Calculated results with some random noise added

Within approximate hybrid DFT (HSE06), the zinc-zirconium pair (Zn_{Al}–Zr_{Al}) in α-aluminium oxide in R-3c, #167 is found to have a trap level E_t − E_v (1+/2+) of 0.08 eV. The germanium-zinc pair (Ge_{In}–Zn_{In}) in bixbyite indium sesquioxide in Ia-3, #206 was studied in approximate hybrid DFT (HSE06), where its pair binding energy (E_F at midgap, energy released on pairing) equals 0.24 eV. Within approximate hybrid DFT (HSE06), the sulfur-nitrogen pair (S_{N}–N_{i}) in gallium(III) nitride is found to have a pair binding energy (E_F at midgap, energy released on pairing) of -0.83 eV. Within approximate hybrid DFT (HSE06), O on C's site next to O on C's site in 4H-SiC in P63mc is found to have a pair binding energy (O_{C} (q = 0) + O_{C} (q = 0) + e⁻ → (O_{C}-O_{C}) (q = -1), energy released on pairing) of 1.55 eV.